ML estimates for known or invented materials (not simulated directly)

According to ML-r²SCAN+rVV10, a-Ge₆Te₇₀S₂₄ (remark: a learned potential made the glass) has a ρ of 5.01 g/cm^3.

At the ML-r²SCAN+rVV10 level, amorphous Si36Te52Se12 (remark: a learned potential made the glass) shows a ρ of 4.10 g/cm^3.

At the ML-r²SCAN+rVV10 level, amorphous Ti60Nb40 oxide (remark: a learned potential made the glass) shows a ρ of 4.20 g/cm^3.

At the ML-r²SCAN+rVV10 level, amorphous Ge36Sb21S21Se22 (remark: a learned potential made the glass) shows a ρ of 4.66 g/cm^3.

At the ML-r²SCAN+rVV10 level, amorphous 60Ta₂O₅-40SiO₂ (mol%) (remark: a learned potential made the glass) shows a ρ of 6.18 g/cm^3.

According to ML-r²SCAN+rVV10, amorphous silicon aluminum calcium oxynitride (Al/(Si+Al+Ca) = 0.35, Ca/(Si+Al+Ca) = 0.21, N/(N+O) = 0.32) (remark: a learned potential made the glass) has a ρ of 2.88 g/cm^3.

According to ML-DFT (r2SCAN), amorphous Fe₆₉Ge₁₇B₈Ni₆ alloy (remark: a learned potential made the glass) has a ρ of 7.68 g/cm^3.

According to ML-DFT (r2SCAN), a-Ni₁₈B₇₆Ta₆ (remark: a learned potential made the glass) has a ρ of 6.81 g/cm^3.

According to ML-r²SCAN+rVV10, amorphous As35Ge12Se53 (remark: a learned potential made the glass) has a ρ of 4.35 g/cm^3.

At the ML-r²SCAN+rVV10 level, a-Si₀.₆Al₀.₄O₁.₁₃₇N₀.₄₄₂ (remark: a learned potential made the glass) shows a ρ of 2.80 g/cm^3.

According to ML-r²SCAN+rVV10, amorphous 32.4MgO-29.1ZnO-26.8SnO₂-11.7In₂O₃ (mol%) (remark: a learned potential made the glass) has a ρ of 5.66 g/cm^3.

At the ML-r²SCAN+rVV10 level, a-Si₁₄Sb₈Ge₇₈ (remark: a learned potential made the glass) shows a ρ of 5.16 g/cm^3.

At the ML-r²SCAN+rVV10 level, amorphous 46La₂O₃-46.7HfO₂-7.3PbO (mol%) (remark: a learned potential made the glass) shows a ρ of 7.32 g/cm^3.

At the ML-DFT (r2SCAN) level, amorphous Ca85Si9Lu6 (remark: a learned potential made the glass) shows a ρ of 2.05 g/cm^3.

According to ML-r²SCAN+rVV10, amorphous La80Au14Ti6 oxide (remark: a learned potential made the glass) has a ρ of 6.49 g/cm^3.

According to ML-r²SCAN+rVV10, amorphous Si38Zn32Fe30 oxide (remark: a learned potential made the glass) has a ρ of 3.89 g/cm^3.